Values estimated by a neural network (not calculations):

V3Ge2O8 [No. 5] by ML-r2SCAN+U -> electron effective mass 11 m_0
Hf3Mn8PdSe16 [No. 70] by ML-r2SCAN+rVV10 -> predicted bandgap energy 0.0 eV